Machine-learning estimates, not calculations

Q: What does ML-predicted HSE06 give for Ag on In's site next to Ge on In's site in bixbyite In2O3 (Ia-3) (remark: shallow levels aren't counted)?
A: The (0/+) defect level below the bottom of the conduction band is 1.74 eV.

Task: estimate the ML-predicted HSE06 result for Cd$_{Hf}$-As$_{Hf}$ in monoclinic hafnium(IV) oxide (P2$_1$/c) (remark: shallow levels aren't counted).
Answer: (0/+) defect level below the bottom of the conduction band 4.73 eV

Task: estimate the ML-HSE06 result for Ti$_{Ga}$-Be$_{Ga}$ in gallium monophosphide (remark: shallow levels aren't counted).
Answer: (−/0) defect level below the bottom of the conduction band 0.93 eV

Task: estimate the ML-predicted HSE06 result for Zr$_{Si}$-Na$_{Si}$ in β-trisilicon tetranitride (remark: shallow levels aren't counted).
Answer: (−/0) defect level below the bottom of the conduction band 4.88 eV

Q: What does estimated HSE06 give for O$_{i}$-Ag$_{Si}$ in α-quartz silicon(IV) oxide (remark: shallow levels aren't counted)?
A: The (3−/2−) defect level below the bottom of the conduction band is 2.3 eV.